Rough figures, taken from calculations and perturbed at random

crystal; case; method; thermodynamic 0/-1 level above the valence band [eV]
Hf0.5Zr0.5O2 in hafnia's polar orthorhombic form, with Hf and Zr in alternate (001) planes; W_Hf substitutional defect next to Si on the Hf sublattice; approximate HSE06; 4.57